Estimates, from a fitted model

# ML-estimated static dielectric constant
CaGeSnO$_{5}$ 15
HfSrGe$_{2}$O$_{7}$ 11
Ba$_{2}$NbCr$_{0.002}$YW$_{0.018}$O$_{6.06}$ 43
Pb$_{2}$Nb$_{4}$Sr$_{3}$O$_{15}$ 70
Ca0.18Sr0.82SeO3 9
BiSnTaO$_{6}$ 56
PtMgBa$_{3}$O$_{6}$ 13
Na$_{0.54}$Ag$_{1.46}$WO$_{4}$ 12
MgAg2GeO4 8
BiRbP$_{4}$O$_{12}$ 11
H$_{0.98}$IF$_{0.02}$ 4.9
Ca$_{0.95}$Sr$_{0.05}$Co$_{0.92}$Al$_{0.16}$Si$_{1.92}$O$_{6}$ 8
Cu$_{3}$CaH$_{6}$Br$_{2}$O$_{6}$ 7.1
TaBaSbS$_{2}$ 32
GdTaTiS6 40
potassium hexabromopalladate 8
SnHfSrAs$_{2}$O$_{10}$ 11
Fe$_{1.44}$V$_{0.56}$O$_{3}$ 21
Pb$_{2}$ZnCa$_{2}$O$_{7}$ 17
PbMo$_{0.4}$Ti$_{0.6}$S$_{3}$ 63
Rb7MgGe3P3O18 7.1
strontium perrhenate 6.4
Fe2BaWO6 23
Bi$_{0.15}$Y$_{0.85}$SbO$_{4}$ 16
FeBiS$_{3}$ 32
PbC6Se4N2H6 7.1
Ca4V2O9 10
Cu$_{2}$BPN$_{4}$ 10
WNi2As2O10 10
Mg0.962In0.098Si0.893Ce0.047O2.989 7.9
HgCr$_{2}$La$_{2}$K$_{2}$S$_{8}$ 14
hexagonal Al$_{3}$NaSe$_{8}$O$_{21}$ (P$\bar{6}$2c) 9